Estimated by a model fitted to DFT

crystal, space group, system, theory, remark, result
rutile GeO2, "P42/mnm, tetragonal", "diffusion of O-site C via O vacancies, charge state +2", estimated HSE06, -, migration barrier 2.62 eV
4H-SiC, "P63mc, hexagonal", Cu substituting for C complexed with As substituting for Si, surrogate HSE06, shallow levels aren't counted, transition level above valence band (0/-1) 1.63 eV
monoclinic Ga2O3, -, interstitial Be complexed with I substituting for O, ML-HSE06, -, binding energy (positive if they attract) (Fermi level at the conduction band's bottom) 0.28 eV
monoclinic HfO2, "P21/c, monoclinic", interstitial K complexed with F substituting for O, surrogate HSE06, -, binding energy (positive if they attract) (F_O(-1) + K_i(-1) → F_O–K_i(-2)) 0.69 eV
rutile TiO2, "P42/mnm, tetragonal", Si substituting for O complexed with Mg substituting for Ti, estimated HSE06, -, binding energy (positive if they attract) (between neutral defects) 4.74 eV
monoclinic ZrO2, "P21/c, monoclinic", Li substituting for Zr complexed with Ga substituting for Zr, estimated HSE06, -, binding energy (positive if they attract) (Ga_Zr(0) + Li_Zr(+1) → Ga_Zr–Li_Zr(+1)) 1.12 eV
hexagonal La2O3, "P-3m1, trigonal", interstitial Fe complexed with C substituting for O, estimated HSE06, -, binding energy (positive if they attract) (C_O(+3) + Fe_i(+1) → C_O–Fe_i(+4)) 0.81 eV
bixbyite In2O3, -, interstitial Mn complexed with Y substituting for In, ML-estimated HSE06, shallow levels aren't counted, transition level above valence band (+1/0) 2.54 eV
zinc blende SiGe, -, "Zn substituting for Si complexed with Sn substituting for Ge, an ordered alloy", ML-HSE06, shallow levels aren't counted, transition level above valence band (-1/-2) 0.52 eV
α-quartz SiO2, "P3221, trigonal", interstitial Fe complexed with Sb substituting for Si, surrogate HSE06, -, binding energy (positive if they attract) (Fermi level at mid-gap) 0.62 eV
zircon (ZrSiO4), -, W substituting for Zr complexed with Mg substituting for Zr, ML-HSE06, shallow levels aren't counted, transition level above valence band (0/-1) 3.64 eV
2H-MoS2, P63/mmc, C on S's site next to Si on Mo's site, ML-predicted HSE06, shallow levels aren't counted, transition level above valence band (0/-1) 0.34 eV